At the ML-r²SCAN level, ordered Sr0.5Ca0.5PtZn [No. 164] shows a shear elastic modulus of 26 GPa.
According to ML-r²SCAN+rVV10, Rb3LiMo4S2Br8 [Cmcm] has a shear elastic modulus of 10 GPa.
At the ML-r²SCAN level, Y4Mn2InSn [No. 115] shows a shear elastic modulus of 34 GPa.
At the ML-r²SCAN level, Y3Sc3S8 [No. 99] shows a shear elastic modulus of 48 GPa.
According to ML-GGA-PBEsol, Ti3VIr [No. 63] has a shear elastic modulus of 71 GPa.
At the ML-r²SCAN level, Al2B7Pd6Pt3 [R3] shows a shear elastic modulus of 54 GPa.
According to ML-r²SCAN, Sr3BiO5 [No. 9] has a shear elastic modulus of 41 GPa.
According to ML-r²SCAN, La5Hf2TaNi30Sb11 [No. 59] has a shear elastic modulus of 52 GPa.